Calculated results with some random noise added

According to approximate HSE06, a Mg-for-Hf substitution paired with a C-for-O substitution (MgHf–CO) in ordered Hf0.5Zr0.5O2 (Pc, #7) (ordered mixed crystal) (remark: the host may rearrange around Mg_Hf(0)) has a binding energy for neutral pair from neutral constituents (energy cost of separating the pair) of 5.74 eV.